However they are worded, all statements below give machine-learned estimates of the named method's results, not calculations or measurements. Some random noise has been added.

Result for the Ta(110)/rock salt-type NaCl(001) interface after the addition of 1.3e15 atoms/cm² of S (remark: not checked against measurements), estimated r2SCAN level, interfacial work of separation (both surfaces relaxed, impurity retained by the one that binds it more strongly): about 0.09 J/m².
What does estimated HSE06 give for the neutral-state binding energy of a complex of the H_O substitutional defect and the Sb-on-O substitution at nearest-neighbour separation in θ-Al2O3? -0.3 eV.
Our estimated r2SCAN estimate of the relaxed film-substrate work of separation for Au(111) bonded to HfO2(-111) (baddeleyite structure) with 3.4 H atoms per square nanometre in between (remark: not checked against measurements) is 0.2 J/m2.
As for the Pd(111)/ZrO2(110) (polar orthorhombic hafnia structure) stack with N impurities at 8.1e14 cm⁻² between the layers (remark: not checked against measurements), the relaxed separation energy per unit area with estimated r2SCAN comes out at 0.2 J/m2.
Modelling the W_i defect at the interface between Al and Ge(001) (remark: an idealized interface) with estimated r2SCAN, one finds that the minimum segregation energy (interface minus semiconductor interior, at the most favourable site) is -4.4 eV.
The estimated HSE06 value of the binding energy (neutral pair relative to its separate neutral parts, positive if bound) for a pair of adjacent defects in LaAlO3 comprising one Mo atom in place of a host La atom and one Be atom in place of a host Al atom is 1.07 eV.
